Values estimated by a neural network for possibly hypothetical materials (not first-principles results)

With ML-r²SCAN, we obtain for Hf10Zr2TiIn5Rh12 in P2 a shear modulus of 54 GPa.
With ML-r²SCAN, we obtain for HfAu₂Zn₈ in P1 a shear modulus of 35.0 GPa.
With ML-r²SCAN, we obtain for ZnGaON in Pca21 a shear modulus of 74 GPa.
Calculations on ZrZn₁₁In₁₂Pd₆ in I4/mmm with ML-r²SCAN yield a shear modulus of 34.8 GPa.
With ML-r²SCAN, we obtain for LuZrSb in I4/mmm a shear modulus of 43.8 GPa.
With ML-r²SCAN, we obtain for Ho3Ac(OH)12 in Cm a shear modulus of 33.2 GPa.
With ML-r²SCAN, we obtain for Cd₈Sn₄Ge₄AsP₁₅ in P1 a shear modulus of 34.1 GPa.
Calculations on Rb2TlAlO4 in I-4 with ML-r²SCAN yield a shear modulus of 22.3 GPa.
Calculations on chromium heminitride in P6₃mc with ML-r²SCAN yield a shear modulus of 118 GPa.
With ML-r²SCAN, we obtain for ONiPt₃ in I4mm a shear modulus of 61 GPa.
With ML-r2SCAN+rVV10, we obtain for K₃Sc₃TiS₈ in R-3m a shear modulus of 30.7 GPa.
Calculations on Cr₂AgTe₅Mo₂ in P4/mmm with ML-r2SCAN+rVV10 yield a shear modulus of 24.3 GPa.
With ML-r²SCAN, we obtain for orthorhombic Li₂NiO₂ a shear modulus of 56 GPa.
Calculations on pentafluorophosphorane in P6₃/mmc with ML-r²SCAN yield a shear modulus of 5.2 GPa.
With ML-r2SCAN+rVV10, we obtain for Ge₁₀H₁₂O₃N₂ in P1 a shear modulus of 8.5 GPa.
With ML-r²SCAN, we obtain for Mn₆Zn₃Fe₈Ni₂₇ in Pnma a shear modulus of 85 GPa.